Machine-learning estimates, not calculations

Formula; System; Functional; Result
4H-SiC; Al at a site normally held by C adjacent to the Be_Si substitutional defect; ML-predicted HSE06; pair binding energy (Al_C(0) + Be_Si(-1) → Al_C–Be_Si(-1)) 2.22 eV
polar orthorhombic HfO2; complex of carbon substituting for oxygen and a nickel atom occupying a hafnium site; estimated HSE06; fixed-charge binding energy (q = -2) 1.3 eV
Hf0.5Zr0.5O2 in hafnia's polar orthorhombic form, with Hf and Zr in alternate (001) planes; F_i-F_i complex; ML-predicted HSE06; energy released by the reaction F_i(-1) + F_i(-1) → F_i–F_i(-2) 0.25 eV
diamond cubic Si; As_Si-Be_i complex; surrogate HSE06; charge-neutral pair binding energy 0.29 eV